Crystal	Space group	System	Functional	Remark	Result
TlHf2N3	P21/m	-	ML-HSE06	-	predicted Eg 1.72 eV
V(110) on Ti-ended TiB2(0001) (aluminium diboride structure)	-	-	ML-r²SCAN+rVV10	this method failed a lab check	ideal work of separation 5.07 J/m2
triclinic C₁₁H₁₅Cl₅SeS₂	P-1, No. 2	-	ML-HSE06	-	predicted Eg 3.00 eV
Ce(111) on top of KBr(110)	-	-	ML-r²SCAN+rVV10	this method failed a lab check	ideal work of separation 0.47 J/m2
MgBaSe2	R3m	-	ML-r²SCAN and r²SCAN+rVV10	-	static dielectric constant 11.0
4H-SiC covered by a-Al₀.₅Tm₀.₅O₀.₃₃N₀.₇₈	-	-	ML-r²SCAN with hybrid band edges	a learned potential made the glass; this method failed a lab check; 4f levels left out	electron tunneling barrier -0.04 eV
triclinic SrZr(PO₄)₂	P-1, No. 2	O-site N	ML-r²SCAN with HSE06 band edges	further charges may be stable	acceptor level (0/-) above Ev 2.20 eV
monoclinic LaYCo₂P₄Ru₂	C2/m, No. 12	-	ML-r2SCAN	-	bare plasma frequency ωpl 3.26 eV